La2AlN3 (10-1) (space group C2/c) was studied in ML-r²SCAN, where its valence band maximum below the vacuum level equals 3.11 eV. The (011) surface of RbGeI3 (space group P21/c) was studied in ML-r²SCAN, where its valence band maximum below the vacuum level equals 5.64 eV. Ra3BiI3 (211) (space group Pm-3m) was studied in ML-r²SCAN+rVV10, where its valence band maximum below the vacuum level equals 3.44 eV. Within ML-r²SCAN, Rb3LaAs2 (010) (space group Ibam) is found to have a valence band maximum below the vacuum level of 2.01 eV.